Learned estimates of DFT results for materials that may not exist (not simulated directly)

Sr2InGa12SbO21 in P2_1/c, monoclinic by ML-DFT (r2SCAN) -> valence-band hole effective mass 12.6 m₀
GdF2Br in C2/m, monoclinic by ML-r2SCAN+rVV10 -> valence-band hole effective mass 2.59 m₀
C32H32N2Cu4S4 in P-1, triclinic by ML-r2SCAN+rVV10 -> valence-band hole effective mass 8.5 m₀
ordered SrTe0.5S0.5 in P4/mmm, tetragonal by ML-r2SCAN+rVV10 -> valence-band hole effective mass 0.65 m₀
Ac4Pd2ThTe8 in I-4, tetragonal by ML-r2SCAN+rVV10 -> valence-band hole effective mass 0.93 m₀
ZrTi2O6 in Cm, monoclinic by ML-DFT (r2SCAN) -> valence-band hole effective mass 3.13 m₀
RbP2IO8 in C2/m, monoclinic by ML-DFT (r2SCAN) -> valence-band hole effective mass 3.18 m₀
LiSc2TaN4 in Fmm2, orthorhombic by ML-DFT (r2SCAN) -> valence-band hole effective mass 0.70 m₀
Tl2Ag2TiTe4 in C222, orthorhombic by ML-r2SCAN+rVV10 -> valence-band hole effective mass 0.63 m₀
Sr5CaSe6 in C2/m, monoclinic by ML-r2SCAN+rVV10 -> valence-band hole effective mass 0.80 m₀
C2H4LiNaO5 in R3m, rhombohedral by ML-DFT (r2SCAN) -> valence-band hole effective mass 5.5 m₀
Zn2BPN4 in I4_1/a, tetragonal by ML-DFT (r2SCAN) -> valence-band hole effective mass 1.24 m₀
SnGeO3 in P2_1/c, monoclinic by ML-r2SCAN+rVV10 -> valence-band hole effective mass 1.36 m₀
PbLu2Se2S2 in Cccm, orthorhombic by ML-r2SCAN+rVV10 -> valence-band hole effective mass 0.60 m₀
Cs2NaTlSb2 in P21/c by ML-r2SCAN+rVV10 -> valence-band hole effective mass 1.11 m₀
K3TeS2 in P-62m, hexagonal by ML-r2SCAN+rVV10 -> valence-band hole effective mass 1.42 m₀
NaAc3Pb2O9 in P2_1/c, monoclinic by ML-DFT (r2SCAN) -> valence-band hole effective mass 2.86 m₀
Ti2Si2Rh2Se11 in Pca2_1, orthorhombic by ML-DFT (r2SCAN) -> valence-band hole effective mass 1.91 m₀
RbMgMoF6 in Imma, orthorhombic by ML-r2SCAN+U -> valence-band hole effective mass 8.4 m₀
BaRa3TeI6O3 in C2/m, monoclinic by ML-r2SCAN+rVV10 -> valence-band hole effective mass 1.97 m₀
Na3TiO4 in C2/m, monoclinic by ML-r2SCAN+U -> valence-band hole effective mass 5.5 m₀
LiScTeWO8 in Cm, monoclinic by ML-DFT (r2SCAN) -> valence-band hole effective mass 3.7 m₀
K4ThO4 in P2_12_12_1, orthorhombic by ML-r2SCAN+rVV10 -> valence-band hole effective mass 11.0 m₀
Y2I5 in P2_1/m, monoclinic by ML-r2SCAN+rVV10 -> valence-band hole effective mass 5.7 m₀
Rb2NpI5Br in I4mm, tetragonal by ML-r2SCAN+rVV10 -> valence-band hole effective mass 1.71 m₀
BiAl3Te6 in P-31m, trigonal by ML-r2SCAN+rVV10 -> valence-band hole effective mass 0.87 m₀
Cs2LiBTe3S4 in I-42d, tetragonal by ML-r2SCAN+rVV10 -> valence-band hole effective mass 2.60 m₀
Ba5(PO4)2(SO4)S in Cm, monoclinic by ML-DFT (r2SCAN) -> valence-band hole effective mass 4.8 m₀
Bi2MgSe4 in R-3m, rhombohedral by ML-r2SCAN+rVV10 -> valence-band hole effective mass 0.58 m₀
KRbTcF6 in P2_1, monoclinic by ML-r2SCAN+U -> valence-band hole effective mass 42 m₀
NiMgGeO4 in Cmcm, orthorhombic by ML-DFT (r2SCAN) -> valence-band hole effective mass 2.49 m₀
ZnV3O7 in P-1, triclinic by ML-r2SCAN+U -> valence-band hole effective mass 5.7 m₀